Compound  Symmetry  System  Functional  Result
Ag<sub>2</sub>CaIn<sub>2</sub>Mg<sub>3</sub>Se<sub>8</sub>  Cm  calculated at 300 K  ML-r2SCAN+rVV10  median lifetime (heat carriers) 5 ps
Al<sub>3</sub>C<sub>3</sub>Sn<sub>2</sub>Ta<sub>4</sub>  Cm  -  ML-r2SCAN meta-GGA  unscreened plasma energy of free electrons 4.1 eV
YTh3  C2/m  -  ML-r2SCAN+rVV10  wavelength (dip in reflectance) 626 nm
CuF<sub>18</sub>Nb<sub>3</sub>  R-3  -  ML-r2SCAN meta-GGA  vibrational free energy (200 K) 41 meV/atom